Estimates, from a fitted model

Columns: ML-estimated melting temperature [kelvin]; ML-estimated highest phonon frequency [cm⁻¹]; ML-estimated ΔH_f [eV atom⁻¹]; ML-estimated atomic volume [Å³]
Os<sub>2</sub>Ho<sub>5</sub>: 1566 180 -0.33 24.7
CoMn2 [Fd-3m]: 1532 300 -0.12 12.16
Li6CuO4: 1399 690 -1.9 8.83
CoBi6O10: 1156 630 -1.2 15.54
Sn<sub>2</sub>SbS<sub>2</sub>Cl<sub>3</sub>: 638 340 -0.74 26.9
SbS [Fm-3m, #225]: 861 240 -0.23 24.9
MnSn [P213]: 1110 210 -0.08 18.25
Hf<sub>0.81</sub>Se<sub>1.92</sub>O<sub>0.08</sub>: 1579 310 -1.4 24.1
PbTlF<sub>5</sub>: 746 460 -2.1 14.41
Cd<sub>3</sub>Ce: 1167 140 -0.31 24.4
HoNb<sub>0.099</sub>S<sub>0.891</sub>O<sub>0.006</sub>: 2364 320 -2.1 20.5
Cu<sub>5</sub>Sb [P6/mmm, #191]: 1119 220 0.00 13.75
Pt<sub>2</sub>Yb<sub>3</sub>Cs<sub>4</sub>Br<sub>17</sub>: 829 230 -1.7 35.3
Sm26Rh8Al9: 1122 240 -0.56 25.7
Fe<sub>0.186</sub>Mg<sub>0.744</sub>O: 2239 580 -2.7 9.60
MnSi2: 1498 480 -0.28 12.21